Task: estimate the ML-r2SCAN+rVV10 result for bilayer SbSe2Cl2 (remark: this method failed a lab check).
Answer: work of separation 0.230 J/m²

Task: estimate the ML-r2SCAN+rVV10 result for bilayer CdBr2 (remark: this method failed a lab check).
Answer: work of separation 0.185 J/m²